Surrogate-model predictions

Q: What does estimated HSE06 give for Si occupying one O site directly beside the V_In defect in bixbyite In2O3 (Ia-3)?
A: The binding energy (positive if they attract) (Si_O(+5) + v_In(0) → Si_O–v_In(+5)) is 6.93 eV.

Task: estimate the estimated HSE06 result for an empty Si lattice site and one Al atom in place of a host Si atom side by side in silicon.
Answer: binding energy of the complex formed via Al_Si(-1) + v_Si(+1) → Al_Si–v_Si(0) 1.61 eV